Estimates, from a fitted model

For each compound: ML-estimated enthalpy of formation [eV/at.]; ML-estimated average atomic volume [Å³ per atom]; ML-estimated Debye temperature [K]; ML-estimated thermal conductivity [W/(m K)]
Cu2W3O8: -1.74 11.3 380 3.6
NiAl$_4$: -0.32 15.3 488 40
FeSe$_{0.33}$S$_{0.67}$: -0.48 17.0 256 4.2
CdSi$_3$: 0.09 19.7 356 9
KSbTe3 (P21/c): -0.43 37 135 0.64
LaCu$_3$: -0.15 18.4 224 19
TbTm$_3$: -0.09 30 185 9
Nb$_{5.96}$Zr$_{0.04}$N$_{5.4}$: -1.14 10.7 440 53
Cs2NaAlCl6: -2.22 28 204 0.69
Sn$_2$N$_3$: 0.06 12.6 497 38
La5GaAs3H3O15: -2.57 13.6 354 1.8
Sr$_5$CrO$_8$: -2.87 15.3 382 2.0
Rh$_{51}$Yb$_{14}$: -0.40 16.0 280 27
Li$_3$InN$_2$: -0.49 10.1 580 7.9
Nd(SH)2: -1.25 16.7 287 2.2
Cs2MnBr6 (Fm-3m): -1.45 34 116 0.54
YGe2: -0.66 21 282 14
SmSeBr: -2.16 30 176 1.4
Ca$_3$Br$_2$I$_8$: -1.47 41 119 0.80
LiTe (C2/m): -0.83 25 195 3.0
CuTiFeO4 (Fd-3m): -2.15 11.0 502 3.3
GdFeTe$_3$ (Pnma): -0.85 27 186 1.0
NiH$_4$ (P2$_1$/c): 0.10 6.0 549 26
Cu$_{0.73}$Ba$_{0.27}$O: -1.36 14.9 311 4.0